Learned estimates of DFT results for possibly hypothetical materials (not first-principles results):

With ML-r2SCAN+rVV10, we obtain for melt-quenched amorphous B₃₉H₁₆La₁₅Zr₃₀ (2.339 g/cm3) (remark: a learned potential made the glass) a modulus of elasticity of 113 GPa.
Calculations on a vacant Sm site in Pb₂SmAl₃O₈ in Pn3̄m with an ML model of the study of a defect (r2SCAN, against HSE06's band edges, with one trapped carrier's self-interaction removed) (remark: further charges may be stable) yield an E_form (mid-gap Fermi level, growth conditions favoring the defect) of 2.9 eV.
Calculations on N on S's site in LaS2 in Pnma with ML-DFT-HSE06 (remark: further charges may be stable) yield a (0/-) defect level above the top of the valence band of 1.1 eV.
Calculations on Cd₂(SO₄)₃ in R3̄ with ML-r2SCAN+U (remark: without LO-TO splitting) yield a highest phonon wavenumber at q = 0 (without LO–TO splitting) of 1277 1/cm.
With ML-DFT-r2SCAN, we obtain for IrV on an amorphous hafnium oxide substrate (remark: a learned potential made the glass; this method failed a lab check) an effective metal work function of 4.2 eV.
With ML-r2SCAN+rVV10, we obtain for NaAgYCl₅ in C2/c a predicted bandgap of 4.0 eV.
With ML-r2SCAN with HSE06 band edges, we obtain for a vacant Na site in Na₆CdI₈ in Fm3̄m (under the most favorable growth conditions for the defect) (remark: further charges may be stable) a defect formation energy at mid-gap of 0.6 eV.
Calculations on the interface of mercury telluride with magnesium sulfide (substrate: Zn₀.₄₃₇₅Cd₀.₅₆₂₅Se(001)) with ML-HSE06 + SOC (remark: this method failed a lab check) yield a conduction band offset of MgS with respect to HgTe of 1.4 eV.
With ML-DFT-r2SCAN, we obtain for the (211) surface plane of ErAuPb in F4̄3m a workfunction of 3.7 eV.
Calculations on the (10-11) surface of Hf6ScNb2Rh6Au in P63/mmc with ML-DFT-r2SCAN yield a workfunction of 3.8 eV.
Calculations on La₄AgP₄Ir₃N₄ in Pm with ML-DFT-r2SCAN yield a predicted bandgap of 0.0 eV.
With ML-DFT-r2SCAN, we obtain for Cd₇ZnSb₃₂O₈₈ in P312 an E_form of -1.5 eV/atom.